| formula | symmetry | case | theory | remark | result |
|---|---|---|---|---|---|
| Y₃Ag₂AuSe₆ | Cc | phosphorus atom occupying a selenium lattice site (PSe) | an ML model of the study of a defect (r2SCAN+rVV10, against HSE06's band edges) | further charges may be stable | defect formation enthalpy at mid-gap EF under the growth conditions most favourable to the defect 1.83 eV |
| CaNb8O14 | Pbam | interstitial O | an ML model of the study of a defect (r2SCAN, against HSE06's band edges) | further charges may be stable | defect formation enthalpy at mid-gap EF under the growth conditions most favourable to the defect 2.01 eV |
| Y₃ScV₆O₂₁ | I4mm | oxygen vacancy defect (Va_{O}), in the growth that favours it most | ML-r2SCAN with HSE06 band edges | further charges may be stable | E_form (EF at midgap) 0.16 eV |
| Zn₄V₂O₉ | P2₁ | nitrogen atom occupying an oxygen lattice site (N_{O}), in the growth that favours it most | ML-r2SCAN with HSE06 band edges | further charges may be stable | E_form (EF at midgap) 2.70 eV |